| Crystal | Theory | Remark | Work of separation [J/m²] |
|---|---|---|---|
| LaN (100)/SiO2 (001) (P41212) interface | ML-r2SCAN+rVV10 | this method failed a lab check | 2.39 |